| Compound | Space group | System | Theory | Remark | Result |
|---|---|---|---|---|---|
| AlP/Al0.3125Ga0.6875Sb on InP(001) | - | - | ML-HSE06+SOC | this method failed a lab check | electron barrier from the first layer into the second 0.67 eV |
| tetragonal barium strontium calcium oxide (BaSr₄Ca₁₁O₁₆) | I4/mmm, tetragonal | (301) surface | ML-r2SCAN meta-GGA | - | surface energy 0.68 J/m² |
| rhombohedral scandium thorium hafnium nitride (Sc₆ThHf₇N₁₄) | R3̄, rhombohedral | (0001) surface | ML-r2SCAN meta-GGA | - | work function 3.58 eV |
| Cu₃Au (111) contact to BiOBr monolayer | - | - | ML-r2SCAN+rVV10 with HSE06 band edges | this method failed a lab check | electron barrier -0.33 eV |
| monoclinic Al₂BeGe₂Sb₂O₁₁ | P2/c, monoclinic | - | ML-r2SCAN+rVV10 | - | shear modulus 56 GPa |
| orthorhombic lithium tantalum niobium nitride (LiTaNb₂N₄) | Pmma, orthorhombic | (011) surface | ML-r2SCAN meta-GGA | - | surface energy 2.32 J/m² |
| YH₂ (111) contact on CaPdF₆ (112̄0) | - | - | ML-r2SCAN+rVV10 with HSE06 band edges | this method failed a lab check | electron barrier 0.94 eV |
| orthorhombic strontium metasilicate (SrSiO₃) | Pna2₁, orthorhombic | B_{O} defect | ML-r2SCAN with HSE06 band edges | further charges may be stable | transition level above valence band (0/-1) 3.85 eV |
| triclinic AgInCr₂S₈·2H₂O | P1̄, triclinic | - | ML-r2SCAN meta-GGA | - | formation energy -0.72 eV per atom |
| hexagonal samarium gallium antimonide (Sm₇Ga₁₆Sb) | P6/mmm, hexagonal | - | ML-r2SCAN meta-GGA | - | bulk modulus 77 GPa |
| Cd (0001) deposited on Y₂SiO₅ (1̄11) | - | - | ML-r2SCAN+rVV10 with HSE06 band edges | - | electron barrier 2.81 eV |
| Cmc21 Bi2SiO5(100) on F-43m InSb(100) | - | - | ML-r2SCAN+rVV10 | this method failed a lab check | work of separation 1.03 J/m² |
| monoclinic Mo₂OF₈(100) surface | C2/m, monoclinic | from the bulk band edges | ML-HSE06 hybrid DFT | - | ionization potential 8.20 eV |
| rhombohedral Ge₄TeS₃(112̄0) surface | R3m, rhombohedral | from the bulk band edges | ML-HSE06 hybrid DFT | - | ionization potential 4.67 eV |
| triclinic C₁₆H₁₀N₂OS(1̄15) surface | P1̄, triclinic | from the bulk band edges | ML-r2SCAN meta-GGA | - | ionization potential 5.44 eV |
| tetragonal cesium silver gallium oxide (CsAgGa₂O₄) | I4̄, tetragonal | - | ML-r2SCANh | - | static dielectric constant 9.6 |
| a-In₀.₇₄Ga₀.₁₈Si₀.₀₈O₁.₅₄ | - | - | ML-r2SCAN+rVV10 | a learned potential made the glass | Young's modulus 105 GPa |
| Si4SnPbN8 | Pmc21 | - | ML-r2SCAN meta-GGA | - | estimated band gap 1.52 eV |
| amorphous Sb39P22Si11S28 | - | - | ML-r2SCAN+rVV10 | a learned potential made the glass | Young's modulus 26.7 GPa |
| NdBiF6 | Pbcm | - | ML-r2SCAN+rVV10 | - | shear modulus 38.1 GPa |
| a-Y₀.₆Ti₀.₄O₁.₇ | - | - | ML-r2SCAN+rVV10 | a learned potential made the glass | Young's modulus 118 GPa |
| hexagonal Sr₆Mg₁₂Zn₂Pd₉ intermetallic | P6̄, hexagonal | - | ML-r2SCAN+rVV10 | - | formation energy -0.48 eV per atom |
| a-Si–B–C (32 at.% Si, 52 at.% B and 16 at.% C, 3.314 g/cc) | - | - | ML-r2SCAN meta-GGA | a learned potential made the glass | static dielectric constant 19.3 |
| Fe (110) deposited on Ti₂N (111) | - | - | ML-r2SCAN+rVV10 | this method failed a lab check | work of separation 3.54 J/m² |
| hexagonal thorium copper silicide (ThCuSi) | P6₃/mmc, hexagonal | - | ML-r2SCAN meta-GGA | - | bulk modulus 117 GPa |
| orthorhombic cesium tin lead bromide (Cs₂SnPbBr₆) | Pmmn, orthorhombic | - | ML-r2SCAN+rVV10 | without LO-TO splitting | highest zone-center phonon frequency 155 cm⁻¹ |
| a-SiAlOxNy (Si:Al = 63:37, O:N = 53:47) | - | - | ML-r2SCAN+rVV10 | a learned potential made the glass | Young's modulus 172 GPa |
| monoclinic RbGeI₂Cl | Cm, monoclinic | - | ML-r2SCAN+rVV10 | - | shear modulus 8.3 GPa |
| a-C-H-Si (30 at.% H and 16 at.% Si, balance C, 2.412 g/cc) | - | - | ML-r2SCAN+rVV10 | a learned potential made the glass | Young's modulus 203 GPa |
| ZrC contact on ZnO (101̄0) | - | - | ML-r2SCAN meta-GGA | - | interface energy -1.42 J/m² |
| amorphous Ga20Sb42Te31Se7 | - | - | ML-r2SCAN+D3 | a learned potential made the glass | formation energy -0.13 eV/atom |
| Ra3Ge4P6 | P21/m | C on P's site | ML-HSE06 hybrid DFT | further charges may be stable | transition level above valence band (0/-1) 0.22 eV |